Rough figures, taken from calculations and perturbed at random

HfO2 (Pca21), complex of substitutional Al on the Hf sublattice and substitutional N on the O sublattice
functional: approximate HSE06
complex binding energy for total charge +3: 3.25 eV